Neural-network predictions for real and hypothetical materials (not calculations):

Within ML-r2SCAN with HSE06 band edges, the Ta5B6/3C-SiC (110) metal-semiconductor junction (remark: this method failed a lab check) is found to have a Schottky barrier to the conduction band of 0.66 eV. the Lu/4H-SiC (000-1) metal-semiconductor junction was studied in ML-r2SCAN with HSE06 band edges (remark: this method failed a lab check), where its Schottky barrier to the conduction band equals 1.89 eV. Within ML-r2SCAN with HSE06 band edges, MnNi3 on 3C-SiC(001) (remark: this method failed a lab check) is found to have a Schottky barrier to the conduction band of 0.58 eV. the Ag3Sn/6H-SiC (0001) metal-semiconductor junction was studied in ML-r2SCAN with HSE06 band edges (remark: this method failed a lab check), where its Schottky barrier to the conduction band equals 1.13 eV. Within ML-r2SCAN with HSE06 band edges, the AuCu3/BeTe (001) metal-semiconductor junction (remark: this method failed a lab check) is found to have a Schottky barrier to the conduction band of 1.88 eV. Within ML-r2SCAN with HSE06 band edges, the MgAg/H-terminated diamond (100) metal-semiconductor junction (remark: this method failed a lab check) is found to have a Schottky barrier to the conduction band of 4.61 eV. the ScPd/Ge (100) metal-semiconductor junction was studied in ML-r2SCAN with HSE06 band edges (remark: this method failed a lab check), where its Schottky barrier to the conduction band equals 0.28 eV. Within ML-r2SCAN with HSE06 band edges, BaSi6 on Si(110) (remark: this method failed a lab check) is found to have a Schottky barrier to the conduction band of 0.66 eV. Within ML-r2SCAN with HSE06 band edges, the CuGa2/AlN (10-10) metal-semiconductor junction (remark: this method failed a lab check) is found to have a Schottky barrier to the conduction band of 2.58 eV. the ZrNi3/GaN (000-1) metal-semiconductor junction was studied in ML-r2SCAN with HSE06 band edges (remark: this method failed a lab check), where its Schottky barrier to the conduction band equals 0.98 eV. YIr on β-Ga2O3(-201) was studied in ML-r2SCAN with HSE06 band edges (remark: this method failed a lab check), where its Schottky barrier to the conduction band equals -0.19 eV. Within ML-r2SCAN with HSE06 band edges, the ScPd3/diamond (111) metal-semiconductor junction (remark: this method failed a lab check) is found to have a Schottky barrier to the conduction band of 4.15 eV.